hexagonal TmMg₃Cu₂ (P6̄2m, no. 189), (101̄2)-oriented surface by ML-r2SCAN meta-GGA -> vacuum work function 3.51 eV
trigonal AgHfPb₂S₆ (P3̄1m, no. 162), (21̄1̄2)-oriented surface by ML-r2SCAN meta-GGA -> vacuum work function 5.51 eV
rhombohedral LiZrS₂ (R3̄m, no. 166), (101̄4)-oriented surface by ML-r²SCAN+rVV10 -> vacuum work function 3.44 eV
La2Y3Co (P-1), (110) surface by ML-r2SCAN meta-GGA -> vacuum work function 2.83 eV
orthorhombic NbPd (Cmcm, no. 63), (111)-oriented surface by ML-r2SCAN meta-GGA -> vacuum work function 4.43 eV
rhombohedral La₂HoCo₃Cu₃ (R3̄m, no. 166), (011̄2)-oriented surface by ML-r2SCAN meta-GGA -> vacuum work function 3.05 eV
tetragonal ordered Ti₀.₅Zr₀.₅C (P4/mmm, no. 123), (110)-oriented surface by ML-DFT (PBEsol) -> vacuum work function 4.35 eV
tetragonal LaAu₂GeSi (I4mm, no. 107), (112)-oriented surface by ML-r2SCAN meta-GGA -> vacuum work function 4.16 eV
monoclinic Th₅As₄Te (C2/m, no. 12), (312̄)-oriented surface by ML-r2SCAN meta-GGA -> vacuum work function 2.92 eV
rhombohedral Zr₆GaN (R3̄, no. 148), (022̄1)-oriented surface by ML-r2SCAN meta-GGA -> vacuum work function 3.53 eV
orthorhombic La₂YZnS₅ (Cmc2₁, no. 36), (130)-oriented surface by ML-r2SCAN meta-GGA -> vacuum work function 3.03 eV
cubic ScCrOs₂ (Fm3̄m, no. 225), (331)-oriented surface by ML-r2SCAN meta-GGA -> vacuum work function 3.98 eV